At the ML-r2SCAN+rVV10 level, Mg3Te2Se (Pbcm) (remark: without LO-TO splitting) shows a highest-frequency Γ mode without LO–TO splitting of 319 cm^-1.
At the ML-r2SCAN+U and HSE06 level, CsNiScF6 (Imma) shows a static k value of 7.7.
According to ML-HSE06, Ta on Cd's site in CsHoCdTe3 (Cmcm) (remark: further charges may be stable; 4f levels left out) has a trap level E_t − E_v (0/-1) of 1.98 eV.
According to ML-r2SCAN, Ga2CaB2O7 (Cmcm, no. 63) (at 300 K) has a lattice thermal conductivity without isotope scattering of 3.8 W/m-K.
According to ML-HSE06 + spin-orbit coupling, AlP/In0.625Ga0.375P on GaP(001) (remark: this method failed a lab check) has a valence band lineup (AlP measured from In0.625Ga0.375P) of -0.83 eV.
At the ML-r2SCAN+U+rVV10 level, Fe7Sb10O18I8 (P-1, no. 2) shows a valence-band hole effective mass of 19.8 m_0.
At the ML-r2SCAN with HSE06's shift level, a-Al0.68Nb0.25Ti0.07O1.78 (remark: a learned potential made the glass; this method failed a lab check) shows a predicted Tauc gap of 4.34 eV.
At the ML-r2SCAN+rVV10 level, amorphous Ga25Sb18Se34S23 (remark: a learned potential made the glass) shows a ρ of 4.56 g/cc.
At the ML-r2SCAN+U+rVV10 level, VBr3 (P-1, no. 2) (at 300 K) shows a lattice thermal conductivity without isotope scattering of 2.45 W/m-K.
At the ML-r2SCAN level, Na2EuP6PbO18 (P-1, no. 2) shows a bulk modulus K of 43.2 GPa.
According to ML-HSE06, V2O5 (C2, no. 5) has an ε_∞ of 4.21.
According to ML-HSE06 + spin-orbit coupling, the interface of In0.25Al0.625Ga0.125Sb with AlSb grown on In0.0625Ga0.9375Sb(001) (remark: this method failed a lab check) has a valence band lineup (In0.25Al0.625Ga0.125Sb measured from AlSb) of 0.25 eV.
At the ML-r2SCAN+rVV10 level, Li2SrCr2Se5 (P21) (at 300 K) shows a lattice thermal conductivity without isotope scattering of 2.18 W/m-K.
At the ML-r2SCAN+U level, V2ScSmTe2O11 (P222, no. 16) (at 300 K) shows a lattice thermal conductivity without isotope scattering of 2.12 W/m-K.
According to ML-r2SCAN with hybrid band edges, the a-Ho0.8Nb0.2O1.7–monolayer MoTe2 interface (remark: a learned potential made the glass; this method failed a lab check; 4f levels left out) has a conduction band lineup (Ho0.8Nb0.2O1.7 measured from MoTe2) of 2.21 eV.
At the ML model of a dielectric-dependent hybrid + spin-orbit coupling level, PbZr0.5Sn0.5O3/Ba0.5Pb0.5SnO3 on Ba0.5Ca0.5Zr0.75Ti0.25O3(001) (remark: this method failed a lab check) shows a conduction band lineup (Ba0.5Pb0.5SnO3 measured from PbZr0.5Sn0.5O3) of -0.95 eV.
At the ML-r2SCAN level, Al2Pt2Sr (I4/mmm, no. 139) shows a shear modulus G of 32.4 GPa.
According to an ML model of the study of adsorption in HSE06 (starting from r2SCAN's structures), Si13Tl3(111) (Amm2, no. 38) has a HSE06 adsorption energy of F of -1.53 eV.
According to ML-r2SCAN, SnZnAuHf (Pmmm, no. 47) has a bulk modulus K of 122 GPa.
According to ML-r2SCAN, Ga3V(110) (I4/mmm, no. 139) has a vacuum work function of 4.20 eV.
According to ML-r2SCAN, Li on AlN(000-1) has an interfacial energy of 1.16 J m-2.
At the ML-r2SCAN level, a V_O⁰ center in Ac2TlK3O6 (C2/m, no. 12) (O-rich) shows a formation energy E_f of 3.16 eV.
At the ML-HSE06 + spin-orbit coupling level, the interface of Ge0.0625Si0.9375 with Si0.59375Ge0.28125Sn0.125 grown on Ge0.9Sn0.1(001) (remark: this method failed a lab check) shows a valence band lineup (Si0.9375Ge0.0625 measured from Si0.59375Ge0.28125Sn0.125) of -0.15 eV.
According to ML-r2SCAN+U, SrCdCrF7 (Pnma) has a predicted E_g of 3.90 eV.